Q: What does ML-r2SCAN give for hexagonal AgZn$_{5}$ (P6/mmm)?
A: The mean phonon frequency is 125 cm-1.

Task: estimate the ML-r2SCAN result for orthorhombic CaZn$_{8}$NiGe$_{2}$Rh$_{3}$ (Cmcm).
Answer: permittivity at 633 nm (ε1) -4.4

Task: estimate the ML-r2SCAN result for rhombohedral Rb$_{2}$PtTe$_{3}$O$_{12}$ (R$\bar{3}$m).
Answer: r2SCAN gap without the coupling 1.51 eV

Q: What does ML-r2SCAN+U+rVV10 give for SrTh2Mn2Mo2O16 (P-3)?
A: The magnetisation is 0.109 T.